AgNaCu2O8 (C2/m) by ML-r2SCAN → magnetization M 0.000 μB per atom
Ga1 Na1 O2 (Cm, no. 8) by ML-r2SCAN → magnetization M 0.000 μB per atom